## Ba3Si2VO9 in P-3m1, #164
ML-r2SCAN+U and HSE06 results
total (electronic + ionic) dielectric constant: 32.4

## NdBO3 in C2/c, #15
ML-r2SCAN, with HSE06's ε∞ results
total (electronic + ionic) dielectric constant: 11.5